Surrogate-model predictions

At the surrogate r²SCAN+rVV10 level, P21/m Nb2Se3(10-1) on Fdd2 Ag2O3(010) (remark: this method failed a lab check: work of separation) shows a work of separation of 1.85 J/m².
According to surrogate r²SCAN+rVV10, Fm-3m Ir(110) on Pm-3m TbMg(100) has a work of separation of 5.02 J/m².
At the surrogate r²SCAN+rVV10 level, the K2HgO2(001)/YScO3(100) interface shows a work of separation of 0.39 J/m².
According to surrogate r²SCAN+rVV10, P-6m2 MoC(10-10) on R-3m Bi2Te2Se(0001) (remark: this method failed a lab check: work of separation) has a work of separation of 0.49 J/m².
At the surrogate r²SCAN+rVV10 level, Fm-3m Cu(111) on Immm Sr2PdO3(001) (remark: this method failed a lab check: work of separation) shows a work of separation of 0.84 J/m².
At the surrogate r²SCAN+rVV10 level, the MnPd(101)/TaB2(0001) interface shows a work of separation of 3.98 J/m².
At the surrogate r²SCAN+rVV10 level, the Mo3B2(110)/Ru(10-10) interface shows a work of separation of 6.09 J/m².
At the surrogate r²SCAN+rVV10 level, the AuZn(110)/Cu2SiSe3(010) interface (remark: this method failed a lab check: work of separation) shows a work of separation of 1.06 J/m².